The following values are all machine-learning estimates of the named functional's results, rather than calculations or measurements. Some random noise has been added.

The surrogate r2SCAN functional places the relaxed work of separation for Re(0001) in contact with Mo2N(001) (anti-anatase structure) across an interface containing 1.0e15 S atoms per square centimetre (remark: not checked against measurements) at about 1.22 J/m².
The surrogate HSE06 value of the binding energy (drop in energy from two distant neutral defects to one neutral pair) for the Ni_Mo substitutional defect and a single B atom replacing Mo in adjacent positions in the monolayer MoSe2 lattice is about 1.55 eV.
Next is the nearest-neighbour pair of interstitial Mn and interstitial Li in InGaZnO4, where surrogate HSE06 puts the neutral-state binding energy at 0.5 eV.
In the surrogate r2SCAN description of Sb(0001) in contact with MoO2(010) (tugarinovite structure) across an interface containing O impurities at 8.4e14 cm⁻² (remark: not checked against measurements), the relaxed work of adhesion is 0.5 J/m².
The value we adopt for the surrogate HSE06 pair binding energy (energy of the isolated neutral defects minus that of the neutral pair) of the centre in rock-salt MgO resulting from the capture of Ni at an interstitial site by the Mg vacancy is 7.5 eV.
Checked the surrogate HSE06 total vacancy-dopant binding energy for a monovacancy with one S and two Bi substituted in its first shell in germanium (remark: all defects neutral) and got 5.8 eV.
Modelling O at an interstitial site bound to a complex of one vacancy and two Te on adjoining lattice sites in Ge with surrogate HSE06, one finds that the trapping energy (energy released when the neutral cluster binds one more neutral interstitial) is 1.7 eV.
In this work, the interfacial segregation energy for a single Zr interstitial at the interface of LaTe on SiGe(001) (remark: an idealized interface) at the surrogate r2SCAN level is about -1.8 eV.
The value we adopt for the surrogate r2SCAN+rVV10 work of adhesion (energy per area to part the interface into relaxed surfaces, leaving the impurity where the energy is lower) of rock salt-type ZrC(001) covered first with 10.9 atoms/nm² of N and then with In(101) (remark: this method has passed no lab check, and failed one on pairs that react) is 0.94 J/m².
For an overlayer of Sn(100) on wurtzite-type ZnO(10-10) with an amount of H equivalent to 0.25 ML at the buried interface (remark: not checked against measurements), the surrogate r2SCAN relaxed work of separation is 0.5 J/m².
According to surrogate HSE06, the complex binding energy (sum of the two neutral formation energies minus that of the neutral pair) for a defect pair in bixbyite Sc2O3 with interstitial Cu next to one Co atom in an interstitial position equals about 0.7 eV.
Next is BN (F-43m) containing a single Pd interstitial and C on the B sublattice as nearest neighbours, where surrogate HSE06 puts the neutral binding energy (referenced to the two isolated neutral defects, positive if pairing is favoured) at about 2.97 eV.
The surrogate HSE06 number for the capture energy (drop in energy on adding one neutral interstitial to the neutral cluster) of Cr at an interstitial site attached to a vacancy decorated with four Al on adjacent substitutional sites in silicon is 2.1 eV.
